Note: every value here is a machine-learned estimate of the named method's result; none was calculated or measured. Some random noise has been added.

ML-estimated HSE06 pair binding energy (neutral charge states, negative if unbound) for a pair of adjacent defects in ZrO2 comprising substitutional Bi on the O site and the Ni_i defect: about 2.5 eV.
The ML-estimated HSE06 number for the pair binding energy (neutral charge states, negative if unbound) of the nearest-neighbour pair of interstitial W and substitutional Sb on the N site in cubic BN is 0.4 eV.
Next is the Cr_i defect and a single Sb atom replacing P in adjacent positions in the InP (F-43m) lattice (remark: all defects neutral), where ML-estimated HSE06 puts the defect-pair binding energy at 0.4 eV.
Our ML-estimated HSE06 estimate of the binding energy (drop in energy from two distant neutral defects to one neutral pair) for Sc substituting for Al directly beside Ru occupying one Al site in AlN (P63mc) is about 1.1 eV.
The value we adopt for the ML-estimated HSE06 pair binding energy of Cd occupying one Mo site in the first coordination shell of F on the Se sublattice in monolayer MoSe2 (remark: all defects neutral) is about 2.00 eV.
Note on the Zr_W substitutional defect and the V_W defect in adjacent positions in the WS2 (P63/mmc) lattice: binding energy (separated minus paired, all defects neutral) with ML-estimated HSE06 is 0.1 eV.
Turning to the nearest-neighbour configuration of Ti at an interstitial site and the Pd interstitial in diamond, the ML-estimated HSE06 pair binding energy (energy of the isolated neutral defects minus that of the neutral pair) amounts to 4.0 eV.
Note that the ML-estimated HSE06 pairwise binding energy for a defect pair in InGaAs2 with the Ag_i defect next to a single Ti interstitial (remark: all defects neutral) is 0.40 eV.
The defect-pair binding energy obtained with ML-estimated HSE06 for substitutional Sb on the Zr site and the Ag_Zr substitutional defect on neighbouring sites in Hf0.5Zr0.5O2 in hafnia's polar orthorhombic form, with Hf and Zr in alternate (001) planes (remark: all defects neutral) is 3.77 eV.
Next is one Au atom in an interstitial position in the first coordination shell of Bi at a site normally held by Se in zinc-blende ZnSe, where ML-estimated HSE06 puts the binding energy (energy released when two neutral defects form a neutral pair) at 1.2 eV.
